Estimates, from a fitted model

Columns: ML-estimated energy gap [eV]; ML-estimated bulk modulus [GPa]
YbScO3: 4.30, 177
Hg2PO3Cl (Ibam): 3.36, 37.4
Na2SrSiS4: 4.33, 36.0
ZrAg2S2O6F2: 3.53, 37.2
MgNiMo2Pd2O9: 1.53, 102
BeSiP2: 2.02, 105
CaY2O4 (P63): 5.67, 124
EuCaGa2S5: 2.51, 47.8
Zn0.2Ba0.8PS: 1.90, 43.8
Ba0.95Mn2Cd0.05P2: 0.85, 54
CaH6SeO7: 5.50, 37.9
Ga2SnPbSe6: 1.69, 30.9
Zn2NbInO6: 3.61, 170
CsKS (P4/nmm): 3.23, 18.6
TlAu(PO3)4: 2.66, 40.8
WTe0.2Se1.8: 1.50, 53
TbSBr: 3.38, 29.9
BaMg2P4H4Se15: 2.39, 21.5
K1.92Na0.08Te: 2.45, 15.1
KLaSiSe1.2S2.8 (P212121): 3.49, 26.9
K3Ga2.9In0.1Ge7Se20: 2.33, 24.2
HgY2S4: 1.96, 73
NaTiSe3: 0.67, 31.5
Sm(BiTe2)3: 0.21, 39.0